A fitted model's guesses for materials that may not exist (not calculations)

Calculations on BaFe2S3 (P-1) with ML-r2SCAN and HSE06 yield a high-frequency dielectric constant of 6.67.
With ML-HSE, we obtain for Rb3AuSe2 (R-3) a high-frequency dielectric constant of 3.43.
With ML-r²SCAN, we obtain for SeN9 (P21/c) an ε_elec from r2SCAN of 3.15.
Calculations on NaB5O6(OH)4·2H2O (Aea2) with ML-r2SCAN and r2SCAN+rVV10 yield a high-frequency dielectric constant of 2.20.
With ML-HSE, we obtain for Y20Si3Sn2Se40 (F-43m) a high-frequency dielectric constant of 6.91.
Calculations on Cs2K4Ge2H2S13 (P63/m) with ML-HSE yield a high-frequency dielectric constant of 3.49.
With ML-HSE, we obtain for Mn3Fe2Se4O17 (F222) a high-frequency dielectric constant of 3.64.
With ML-HSE, we obtain for KGa2AgO3F2 (P2) a high-frequency dielectric constant of 2.69.
Calculations on RuTa2(P2O7)3 (P21/c) with ML-HSE yield a high-frequency dielectric constant of 3.02.
Calculations on Ga24SnGe5O48 (P2/m) with ML-r²SCAN yield an ε_elec from r2SCAN of 3.62.
Calculations on K2NaAlP2 (Ibam) with ML-r²SCAN yield an ε_elec from r2SCAN of 5.19.
With ML-HSE, we obtain for CaGd3B10HO21 (C2) a high-frequency dielectric constant of 2.95.